Within ML-r2SCAN, Ag1 Ge1 Y2 [Amm2] is found to have a reflectivity for light of wavelength 550 nm of 48.2 %.

F6 H3 Nd1 [R3m] was studied in ML-r2SCAN, where its electron effective mass in the ab plane equals 1.15 mₑ.

Within ML-r²SCAN+rVV10, Ge1 K1 Lu1 S4 [P21] (temperature: 300 K) is found to have a heat-capacity-weighted anharmonic phonon linewidth as a percentage of frequency of 2.71.

Within ML-r2SCAN, SrTe2 [Pa-3] is found to have a magnetization M of 0.000 μB per atom.

Within ML-r²SCAN+U and HSE06, InCr2F6 [C2] is found to have a highest polar longitudinal optical phonon frequency of 594 cm-1.

Cu1 La6 Pt1 [I422] was studied in ML-r2SCAN, where its E_coh per atom equals 4.49 eV atom⁻¹.

CuMgWMoO8 [P-1] was studied in ML-r2SCAN, where its cell volume per atom equals 11.4 Å3/atom.

Within ML-HSE06, O1 Pb1 Pr2 [P4/nmm] is found to have a mass density of 8.11 g/cm3.

C2H6N4O4VRb [P-1] (at 300 K) was studied in ML-r²SCAN+rVV10, where its heat-capacity-weighted anharmonic phonon linewidth as a percentage of frequency equals 7.46.

Ti8In2Sb [P-1] was studied in ML-r2SCAN, where its minimum plasma frequency equals 1.14 eV.

B2 K1 Nb1 O6 [Pmn21] was studied in ML-r²SCAN shifted to the HSE06 gap, where its Abbe value equals 31.8.

Within ML-r²SCAN+rVV10, spinel Sc2MgTe4 is found to have a highest LO phonon frequency at Γ of 278 cm-1.

Ag1 As1 Cs8 Nb4 Rb2 Si4 Te20 [C2] was studied in ML-r²SCAN+rVV10, where its cell volume per atom equals 39.6 Å3/atom.

Zr9Sc3V9Si4Ru3 [I-43m] was studied in ML-r2SCAN, where its absolute value of the spin polarization at EF equals 1.7 %.

Within ML-r2SCAN, Na3PbSi3O9F [C2/m] is found to have a vibrational free energy F_vib at T = 600 K of -35 meV per atom.

Within ML-r2SCAN, Ti63 Zn1 [Fmm2] is found to have an elastic modulus of 128 GPa.